Machine-learning estimates, not calculations

We ran ML-r²SCAN+rVV10 on P6/mmm SrPd5(0001) on Fm-3m Ca(111) and found that its work of separation is 3.47 J/m².
When C2/m Pt3Si(110) on Cmcm MgTi2O5(110) is calculated with ML-r²SCAN+rVV10 (remark: this method failed a lab check: work of separation), the work of separation is 1.18 J/m².
When F-43m InAs(100) on Fm-3m LiF(100) is calculated with ML-r²SCAN+rVV10, the work of separation is 0.26 J/m².
When a film of orthorhombic Cu₃Sn(100) on tetragonal silver aluminum telluride (101) is calculated with ML-r²SCAN+rVV10 (remark: this method failed a lab check: work of separation), the work of separation is 0.92 J/m².
When a film of cubic YbPd(111) on titanium dioxide (101) (P4₂/mnm) is calculated with ML-r²SCAN+rVV10 (remark: this method failed a lab check: work of separation), the work of separation is 1.75 J/m².
We ran ML-r²SCAN+rVV10 on a film of hexagonal zirconium diboride (112̄0) on hexagonal carbon(0001) and found that its work of separation is 0.75 J/m².
When a film of monoclinic Ir₄Si₅(001) on cubic cadmium sulfide (110) is calculated with ML-r²SCAN+rVV10 (remark: this method failed a lab check: work of separation), the work of separation is 1.46 J/m².
When a film of cubic hafnium nitride (100) on silica(110) (I4̄2d) is calculated with ML-r²SCAN+rVV10 (remark: this method failed a lab check: work of separation), the work of separation is 1.75 J/m².
We ran ML-r²SCAN+rVV10 on a film of cubic VRh₃(110) on orthorhombic sodium magnesium fluoride (001) (remark: this method failed a lab check: work of separation) and found that its work of separation is 1.29 J/m².
We ran ML-r²SCAN+rVV10 on a film of cubic LaMg₃(111) on cubic yttrium dodecaboride (111) and found that its work of separation is 3.96 J/m².
When a film of tin selenide (100) (Pnma) on cubic lead sulfide (110) is calculated with ML-r²SCAN+rVV10, the work of separation is 0.45 J/m².
When a film of cubic NiMnSb(111) on tetragonal copper dialuminide (110) is calculated with ML-r²SCAN+rVV10, the work of separation is 2.67 J/m².